Machine-learning estimates, not calculations

estimated r2SCAN+rVV10 predicts that Fm-3m ZrB12(100) on Cmcm YGe(001) has a work of separation of 2.48 J/m². estimated r2SCAN+rVV10 gives cubic RuAl(110) grown on tetragonal RbAgO(110) (remark: this method failed a lab check: work of separation) a work of separation of 0.77 J/m². estimated r2SCAN+rVV10 gives TiSi2(001) (Fddd) grown on TiSi2-type RuAl2(001) (remark: this method failed a lab check: work of separation) a work of separation of 3.89 J/m². estimated r2SCAN+rVV10 predicts that tetragonal AgAlSe2(101) grown on cubic BAs(110) has a work of separation of 0.79 J/m². estimated r2SCAN+rVV10 predicts that AlB2-type YSi2(10-11) grown on rhombohedral RbDyO2(0001) (remark: this method failed a lab check: work of separation) has a work of separation of 0.29 J/m². estimated r2SCAN+rVV10 predicts that monoclinic Zn3Mo2O9(001) grown on trigonal La2O3(0001) has a work of separation of 1.28 J/m². estimated r2SCAN+rVV10 gives Fm-3m RbF(100) on Cmc21 BaZnF4(010) a work of separation of 0.36 J/m². estimated r2SCAN+rVV10 predicts that bcc Mo(111) grown on tetragonal Ni3P(110) has a work of separation of 3.98 J/m². estimated r2SCAN+rVV10 predicts that cubic YIr2(111) grown on rhombohedral NiCl2(0001) (remark: this method failed a lab check: work of separation) has a work of separation of 0.78 J/m². estimated r2SCAN+rVV10 gives the tetragonal zirconia-structured ZrO2(101)–Li(110) interface (remark: this method failed a lab check: a work of adhesion's change between two substrates) a work of separation of 1.33 J/m². estimated r2SCAN+rVV10 predicts that γ′-Cu3Al(100) grown on rhombohedral GaBO3(10-11) (remark: this method failed a lab check: work of separation) has a work of separation of 1.27 J/m². estimated r2SCAN+rVV10 gives tetragonal TiAl3(001) grown on cubic TmAu(110) a work of separation of 2.62 J/m².